Neural-network predictions for materials that may not exist (not simulated directly).

Formula	Symmetry	System	Functional	Result
Y2FeNi4SnB2	P4/mbm, tetragonal	-	ML-r2SCAN	B0 142 GPa
SiBiSF5	Pca21, orthorhombic	-	ML-r2SCAN	heat of formation -2.63 eV per atom
copper niobate (CuNb2O6)	P42/mnm, tetragonal	(100) surface plane, from the bulk band edges	ML-HSE06	ionisation energy 8.58 eV
BeGeP2	P-4m2, tetragonal	-	ML-r2SCAN	static dielectric constant ε0 10.9